Bi$_3$Po$_4$O$_{12}$ [Im$\bar{3}$, #204] / ML-r2SCAN / elastic modulus c$_{12}$ 50 GPa
CrNb$_2$Ga$_5$ [I4/mmm, #139] / ML-r2SCAN / elastic modulus c$_{12}$ 90 GPa
LiZnSiB$_6$ [I4$_1$/a, #88] / ML-r2SCAN / elastic modulus c$_{12}$ 76 GPa
Gd$_2$Bi$_4$O$_9$ [Ibam, #72] / ML-r2SCAN / elastic modulus c$_{12}$ 58 GPa